At the ML-r²SCAN level, Cu2 O4 Ra1 in I4₁/a shows a lattice vibrational free energy at 298 K of 28 meV/atom.
At the ML-r²SCAN shifted to the HSE06 gap level, As3 Nb2 O12 Ta1 in P1 shows a Δn at 589 nm of 0.117.